These calculated values have been blurred a little, so none is exact.

If you need the (+/0) thermodynamic transition level above the valence band edge for the Ti$_{Al}$-Y$_{Al}$ associate in sapphire (Al$_{2}$O$_{3}$), approximate PBE0 gives about 4.4 eV.
[approximate HSE06] The (-/2-) thermodynamic transition level above the valence band edge for the Si$_{Hf}$-Y$_{Hf}$ associate in zircon-type HfSiO$_{4}$ is about 5.49 eV.
Note on Nb on Zr's site next to a vacancy of O in monoclinic ZrO2 (P21/c): (-/2-) thermodynamic transition level above the valence band edge with approximate HSE06 is 5.38 eV.
Based on approximate HSE06, the (+/0) thermodynamic transition level above the valence band edge for B on Mg's site next to F on O's site in MgO (Fm-3m) (remark: B_Mg–F_O can rearrange into a lower defect) is estimated at 5.37 eV.
Turning to the C$_{B}$-Va$_{B}$ associate in cubic BN, the approximate r2SCAN acceptor ionization energy (0/-) amounts to about 1.88 eV.
Question: For the Cl$_{C}$-N$_{C}$ associate in 4H-SiC (remark: Cl_C–N_C(+4) may not be converged), what is the (4+/3+) thermodynamic transition level above the valence band edge in approximate r2SCAN? Answer: 0.7 eV.
Next is the Mg$_{Hf}$-H$_{i}$ associate in ordered Hf$_{0.5}$Zr$_{0.5}$O$_{2}$ (Pc, an ordered alloy), where approximate r2SCAN puts the (-/3-) thermodynamic transition level above the valence band edge at about 3.53 eV.
For a system consisting of F on O's site next to N on O's site in θ-Al2O3 (C2/m), the approximate PBE0 (0/2-) thermodynamic transition level above the valence band edge is about 7.0 eV.
